Surrogate-model predictions.

Within ML-DFT-r2SCAN, CrTi2Te4 (C2/m) is found to have an abs((N_↑ − N_↓)/(N_↑ + N_↓)) at E_F of 92.0 %.
Within ML-DFT-r2SCAN, CoTcGeO (I4mm) is found to have an abs((N_↑ − N_↓)/(N_↑ + N_↓)) at E_F of 0.5 %.
CaNi2Sb (P-62m) was studied in ML-DFT-r2SCAN, where its abs((N_↑ − N_↓)/(N_↑ + N_↓)) at E_F equals 5.2 %.
TaCu2B2 (Pmc21) was studied in ML-DFT-r2SCAN, where its abs((N_↑ − N_↓)/(N_↑ + N_↓)) at E_F equals 2.5 %.